ML-r2SCAN meta-GGA gives Cs4NaPu3Se12 in Im-3m an estimated E_g^dir of 0.30 eV. ML-r2SCAN+rVV10 predicts that cobalt(II) pyroarsenate in C2/m has an estimated E_g^dir of 1.83 eV. ML-r2SCAN+rVV10 predicts that Zn2AuAsO6 in Cmm2 has an estimated E_g^dir of 1.47 eV. ML-r2SCAN+U+rVV10 predicts that NiHfF6 in C2/m has an estimated E_g^dir of 5.29 eV. ML-r2SCAN meta-GGA predicts that Ag2ZnF4 in Fd-3m has an estimated E_g^dir of 1.32 eV. ML-DFT (PBEsol) predicts that zinc zirconate in R-3 has an estimated E_g^dir of 3.80 eV. ML-HSE06 hybrid DFT predicts that Na2ThICl5 in I4mm has an estimated E_g^dir of 4.95 eV. ML-r2SCAN+rVV10 predicts that K2CeLuS4 in P2/m has an estimated E_g^dir of 0.71 eV.